The following values are all machine-learning estimates of the named functional's results, rather than calculations or measurements. Some random noise has been added.

When Os(0001) on RuSi(110) with F impurities at 7.2e14 cm⁻² between them (remark: this method has passed no lab check, and failed one on pairs that react) is treated with ML-r2SCAN+rVV10, the relaxed work of separation is 1.0 J/m2.
Note on an overlayer of Co(0001) on baddeleyite-type HfO2(111) with 1.4e15 F atoms per square centimetre at the buried interface (remark: this method failed a lab check: a work of adhesion's change between two substrates): relaxed film-substrate work of separation with ML-r2SCAN+rVV10 is 0.54 J/m2.
Our ML-r2SCAN+rVV10 estimate of the relaxed separation energy per unit area for Cr(110) on Ta2O5(111) with an amount of Si equivalent to 0.56 ML where the two meet (remark: this method failed a lab check: a work of adhesion's change between two substrates) is 0.9 J/m2.
For CoAl(110) on B-terminated ScB2(0001) with F at a coverage of 0.56 ML where the two meet (remark: not checked against measurements), we find the ML-DFT (r2SCAN) work of separation (relaxed separated slabs minus the joined interface, per unit area, with the impurity on its preferred side) to be about 0.15 J/m2.
According to ML-DFT (r2SCAN), the relaxed work of separation for an overlayer of Bi(0001) on La2O3(0001) with C at a dose of 7.5e14 cm^-2 at the buried interface (remark: not checked against measurements) equals 0.3 J/m2.
